Neural-network predictions for possibly hypothetical materials:

Compound; Functional; Remark; Barrier height ΦBn [eV]
LaRu2/GaAs (001); ML-r²SCAN with HSE06 band edges; this method failed a lab check; 0.39
Dy/AlN (000-1); ML-r²SCAN with HSE06 band edges; "this method failed a lab check; 4f levels left out"; 2.03
Pt3Sn/Si (111), with segregated C; ML-r²SCAN with HSE06 band edges; this method failed a lab check; 0.74
HfMo2 on GaSb(001); ML-r²SCAN with HSE06 band edges; this method failed a lab check; 0.35
TaGe2 on AlN(10-10); ML-r²SCAN with HSE06 band edges; this method failed a lab check; 2.36
ScB12/AlGaN2 (0001); ML-r²SCAN with HSE06 band edges; this method failed a lab check; 1.60
TaRu/Si (111); ML-r²SCAN with HSE06 band edges; this method failed a lab check; 0.55
Hf2Pd/Si (110), with segregated Cl; ML-r²SCAN with HSE06 band edges; this method failed a lab check; 0.31
CaAg/O-terminated diamond (001); ML-r²SCAN with HSE06 band edges; this method failed a lab check; 4.28
IrGe on diamond(001); ML-r²SCAN with HSE06 band edges; this method failed a lab check; 4.75
Zr2Pd/6H-SiC (0001); ML-r²SCAN with HSE06 band edges; this method failed a lab check; 0.87
YNi/Ge (111); ML-r²SCAN with HSE06 band edges; this method failed a lab check; 0.43